Neural-network predictions for known or invented materials (not first-principles results)

crystal & space group & theory & γ$_{surf}$ [J m⁻²] \\
\hline
InTi$_5$Sb$_4$ (1 0 0) & Pba2 & ML-DFT (r2SCAN) & 1.05 \\